Estimates for ideal, clean interfaces

crystal, method, remark, result
La (001)/Ta3N5 (110) (pseudobrookite type) interface, ML-r2SCAN+rVV10, this method failed its lab check, ideal work of separation (W_sep) 2.1 J/m²
ThSiO4 (110)/Sr2Si (100), ML-r2SCAN+rVV10, -, separation work 0.9 J/m²
CaTi2O4 (021)/MoB (001), ML-r2SCAN+rVV10, -, separation work 3.4 J/m²
Re (10-10)/Cu3Sn (001), ML-r2SCAN+rVV10, -, separation work 3.8 J/m²
Pmmn Ag3Sn(021) on Pnnm RuSb2(010), ML-r2SCAN+rVV10, this method failed a lab check: work of separation, separation work 1.3 J/m²
Pd3Sn (110)/PrCd (100), ML-r2SCAN+rVV10, -, separation work 3.7 J/m²
Pm-3m KMgH3(110) on Pnma CsPbBr3(010), ML-r2SCAN+rVV10, -, separation work 0.6 J/m²
Immm Nb3B4(001) on Fm-3m PbTe(100), ML-r2SCAN+rVV10, this method failed a lab check: work of separation, separation work 2.1 J/m²
Ti2O (10-10)/LaPd3 (100), ML-r2SCAN+rVV10, -, separation work 4.6 J/m²
ZrRu (111)/Ru5Si3 (010), ML-r2SCAN+rVV10, -, separation work 4.9 J/m²
P42/mnm MoO2(001) on Cmcm Fe3Al2Si4(010), ML-r2SCAN+rVV10, -, separation work 2.4 J/m²
Fm-3m CdF2(111) on Pm-3m SrTiO3(100), ML-r2SCAN+rVV10, -, separation work 0.9 J/m²